Machine-learning estimates, not calculations

## Ta3Al2C (100) (P4_132)/Pt2Ge3 (201) (Pnma) interface
surrogate r²SCAN+rVV10 results
work of separation: 3.35 J m-2

## Fm-3m Rh(111) on Immm Sr2PdO3(001)
surrogate r²SCAN+rVV10 results
remark: this method failed a lab check: work of separation
work of separation: 1.1 J m-2

## I4/mmm In(110) on Pm-3m TiRu(110)
surrogate r²SCAN+rVV10 results
work of separation: 2.62 J m-2

## Ir2P (111) (Fm-3m)/BaTiO3 (100) (Amm2) interface
surrogate r²SCAN+rVV10 results
remark: this method failed a lab check: work of separation
work of separation: 1.44 J m-2

## MoSi2 (101) (I4/mmm)/Al (100) (Fm-3m) interface
surrogate r²SCAN+rVV10 results
work of separation: 2.52 J m-2

## B (01-12) (R-3m)/BaTe (100) (Fm-3m) interface
surrogate r²SCAN+rVV10 results
work of separation: 1.18 J m-2

## LiPd (10-11) (P-6m2)/SiO2 (10-10) (P3_221) interface
surrogate r²SCAN+rVV10 results
remark: this method failed a lab check: work of separation
work of separation: 3.22 J m-2

## Ti2AlN (0001) (P6_3/mmc)/SrF2 (110) (Fm-3m) interface
surrogate r²SCAN+rVV10 results
remark: this method failed a lab check: work of separation
work of separation: 0.62 J m-2

## VN (100) (Fm-3m)/MgAu (100) (Pm-3m) interface
surrogate r²SCAN+rVV10 results
work of separation: 1.6 J m-2

## BeO2H2 (011) (P2_12_12_1)/KErTe2 (10-11) (R-3m) interface
surrogate r²SCAN+rVV10 results
work of separation: 0.51 J m-2

## SrMg2Sb2 (10-11) (P-3m1)/LiCoO2 (10-14) (R-3m) interface
surrogate r²SCAN+rVV10 results
work of separation: 0.83 J m-2

## Si-terminated Mo3Si (110) (A15 type)–W (110) interface
surrogate r²SCAN+rVV10 results
remark: this method has passed no lab check, and failed one on pairs that react
work of separation: 4.35 J m-2

## P-31c Ti3O(0001) on F-43m InSb(111)B
surrogate r²SCAN+rVV10 results
remark: this method failed a lab check: work of separation
work of separation: 2.95 J m-2

## TaN (10-11) (P-62m)/TmIn3 (100) (Pm-3m) interface
surrogate r²SCAN+rVV10 results
work of separation: 2.38 J m-2

## PtGe2 (010) (Pnnm)/Ag3PO4 (110) (P-43n) interface
surrogate r²SCAN+rVV10 results
remark: this method failed a lab check: work of separation
work of separation: 1.41 J m-2

## CuAl2 (101) (I4/mcm)/FePt (001) (P4/mmm) interface
surrogate r²SCAN+rVV10 results
work of separation: 4.06 J m-2

## Cu (111) (Fm-3m)/Pr2O3 (0001) (P-3m1) interface
surrogate r²SCAN+rVV10 results
remark: this method failed a lab check: work of separation
work of separation: 1.15 J m-2

## NbP (001) (I4_1md)/SrCO3 (101) (Pnma) interface
surrogate r²SCAN+rVV10 results
remark: this method failed a lab check: work of separation
work of separation: 0.89 J m-2

## La2SiO5 (100) (X1 oxyorthosilicate type)–Re (0001) interface
surrogate r²SCAN+rVV10 results
remark: this method failed a lab check: a work of adhesion's change between two substrates
work of separation: 1.3 J m-2

## I4/mcm Hf2Si(211) on Fm-3m Pd(110)
surrogate r²SCAN+rVV10 results
work of separation: 4.68 J m-2

## La2Sn2O7 (100) (Fd-3m)/InNbO4 (110) (P2/c) interface
surrogate r²SCAN+rVV10 results
work of separation: 1.33 J m-2

## TiAl3 (001) (I4/mmm)/CoB (110) (Pnma) interface
surrogate r²SCAN+rVV10 results
work of separation: 4.34 J m-2

## B13C2 (0001) (R-3m)/AgBr (100) (Fm-3m) interface
surrogate r²SCAN+rVV10 results
remark: this method failed a lab check: work of separation
work of separation: 1.27 J m-2

## NbGe2 (10-11) (P6_222)/MgS (100) (Fm-3m) interface
surrogate r²SCAN+rVV10 results
remark: this method failed a lab check: work of separation
work of separation: 0.62 J m-2

## PdCoO2 (0001) (R-3m)/SrCO3 (100) (Pnma) interface
surrogate r²SCAN+rVV10 results
remark: this method failed a lab check: work of separation
work of separation: 1.27 J m-2

## Zr2InN (0001) (P6_3/mmc)/Al5C3N (0001) (P6_3/mmc) interface
surrogate r²SCAN+rVV10 results
remark: this method failed a lab check: work of separation
work of separation: 3.31 J m-2

## NbRh3 (110) (Pm-3m)/ZrSe2 (0001) (P-3m1) interface
surrogate r²SCAN+rVV10 results
remark: this method failed a lab check: work of separation
work of separation: 1.76 J m-2

## NiSi2 (110) (Fm-3m)/CuCl (110) (F-43m) interface
surrogate r²SCAN+rVV10 results
remark: this method failed a lab check: work of separation
work of separation: 1.06 J m-2

## SrNb4O6 (001) (P4/mmm)/Ag (100) (Fm-3m) interface
surrogate r²SCAN+rVV10 results
work of separation: 1.16 J m-2

## Cmc21 Ag2GeS3(100) on Pnnm OsSb2(101)
surrogate r²SCAN+rVV10 results
work of separation: 0.97 J m-2

## Tm (0001) (P6_3/mmc)/Nb3Te (100) (Pm-3n) interface
surrogate r²SCAN+rVV10 results
work of separation: 3.03 J m-2

## HoS (100) (Fm-3m)/Pt3Si (10-1) (C2/m) interface
surrogate r²SCAN+rVV10 results
work of separation: 2.29 J m-2